MgPd4GaIn2 in R-3m, no. 166
functional: ML-r2SCAN
interband ε2 (2 eV): 2.17